Estimates from a network trained on simulations for materials that may not exist (not first-principles results):

1. YIrZn$_{3}$ in No. 63: ML-r²SCAN plasma frequency 4.20 eV
2. In$_{0.0625}$Al$_{0.125}$Ga$_{0.8125}$As$_{0.3125}$P$_{0.6875}$–AlP$_{0.25}$As$_{0.75}$ heterointerface (substrate: GaAs(110)): ML-HSE06+SOC (remark: this method failed a lab check) hole barrier from the first layer into the second 0.36 eV
3. La$_{2}$PdPtSi$_{4}$ in No. 38: ML-r²SCAN bulk modulus 117 GPa
4. Ca$_{7}$Au$_{3}$ in No. 61: ML-r²SCAN plasma frequency 2.15 eV